Estimates for ideal, clean interfaces

an orthorhombic Cu2GeTe3 (010)/cubic Rb2O (110) junction was studied in ML-r2SCAN+rVV10 (remark: this method failed a lab check: work of separation), where its work of separation W_sep equals 1.02 J/m^2.
a hexagonal MoSe2 (0001)/α-BaCu2Se2 (001) junction was studied in ML-r2SCAN+rVV10, where its work of separation W_sep equals 0.38 J/m^2.
a tetragonal CaO2 (001)/monoclinic ZrO2 (11-1) junction was studied in ML-r2SCAN+rVV10, where its work of separation W_sep equals 0.9 J/m^2.
Within ML-r2SCAN+rVV10, a hexagonal LaGa2 (0001)/tetragonal NbP (103) junction is found to have a work of separation W_sep of 2.64 J/m^2.
Within ML-r2SCAN+rVV10, a tetragonal TiAl3 (001)/cubic YH2 (110) junction is found to have a work of separation W_sep of 1.83 J/m^2.
Within ML-r2SCAN+rVV10, P-6m2 TaN(10-10) on Fm-3m MgS(100) (remark: this method failed a lab check: work of separation) is found to have a work of separation W_sep of 0.41 J/m^2.
Within ML-r2SCAN+rVV10, a film of Cr (110) on Bi2O3 (−101) (remark: this method failed a lab check: a work of adhesion's change between two substrates) is found to have a work of separation W_sep of 2.09 J/m^2.
Within ML-r2SCAN+rVV10, a cubic ScN (100)/stannite-type Cu2CdSnTe4 (001) junction is found to have a work of separation W_sep of 0.88 J/m^2.